Note: every value here is a machine-learned estimate of the named method's result; none was calculated or measured. Some random noise has been added.

Within ML-estimated HSE06, the binding energy for the nearest-neighbour pair of a vacant Zn site and the Pt-on-Zn substitution in ZnTe (F-43m) (remark: all defects neutral) comes to 1.1 eV.
For a complex of Cl substituting for O and Zn at an interstitial site at nearest-neighbour separation in bixbyite Sc2O3, the pair stabilization energy (energy saved by combining two neutral defects into a neutral complex) expected from ML-estimated HSE06 is about -0.68 eV.
The table lists the ML-estimated HSE06 neutral-pair binding energy (positive when the pair is more stable than its separate neutral parts) for a pair of adjacent defects in TiO2 (P42/mnm) comprising the C_i defect and a single P atom replacing Ti as 3.5 eV.
Here the association energy (energy released on pairing, with all species neutral) for a single C interstitial next to Ge on the Al sublattice in α-Al2O3 is given by ML-estimated HSE06 as 4.1 eV.
The value we adopt for the ML-estimated HSE06 binding energy of a single Au atom replacing Ge in the first coordination shell of one Fe atom in place of a host Ge atom in rutile GeO2 (remark: all defects neutral) is 0.97 eV.
Modelling the defect formed when a vacancy on the O sublattice captures interstitial Mo in BeO (P63mc) with ML-estimated HSE06, one finds that the pairing energy (isolated neutral defects minus neutral pair, positive if bound) is 2.8 eV.
At the ML-estimated HSE06 level, the pair stabilization energy (energy saved by combining two neutral defects into a neutral complex) for Mg substituting for Zn and a single Se atom replacing O in adjacent positions in the ZnO (P63mc) lattice is about 0.1 eV.
We consider Li on the Mg sublattice as a nearest neighbour of interstitial Zn in MgO (Fm-3m), for which the ML-estimated HSE06 binding energy (neutral pair relative to its separate neutral parts, positive if bound) is 7.5 eV.
For the pairwise binding energy for an adsorbed Ta atom next to Hf on the Mo sublattice in monolayer MoSe2 (remark: all defects neutral), the ML-estimated HSE06 value is 1.8 eV.
